Estimates, from a fitted model

For each compound: ML-estimated band-gap energy [eV]; ML-estimated Debye temperature [kelvins]
tetragonal Er0.9Dy0.1V2BiO8 (I41/amd): 2.72, 350
CuGaP2Se6: 1.74, 180